# Values estimated by a neural network (not simulated directly)

Within ML-r2SCAN, Ti₄O₅N₂ (#108) (at T = 300 K) is found to have a lattice heat diffusivity of 1.96 mm²/s. Zn₉Ag₂La (#141) was studied in ML-r2SCAN, where its energy of the lowest plasmon mode equals 11.5 eV. Within ML-r2SCAN, CaNaF₃ (#63) (at T = 300 K) is found to have a lattice heat diffusivity of 1.13 mm²/s. Within ML-r2SCAN+rVV10, LiPd (101̄0)/CuAlS₂ (110) is found to have an interface dipole barrier of -0.47 eV. Within ML-r2SCAN, AuGe3 (Cmcm) is found to have a 633 nm reflectance of 67.1 %. Within ML-r2SCAN+rVV10, Zn₂Pt₄Ca₂Sr₃ (#164) is found to have a bare Drude plasma energy of 3.18 eV. Within ML-r2SCAN, SrMg3Ga2 (Pmc21) is found to have an avg. Im ε_inter for λ from 800 to 2500 nm of 33.7. InSr₂LiGe₂ (#62) was studied in ML-r2SCAN shifted to the HSE06 gap, where its birefringence (λ = 589 nm) equals 0.60.